# Estimates from a network trained on simulations for real and hypothetical materials (not simulated directly)

ML-r²SCAN+U predicts that a neutral O vacancy defect (VO) in Mo2Ni2Na2O7 [P-31m] (O-rich) has an E_f of 4.80 eV.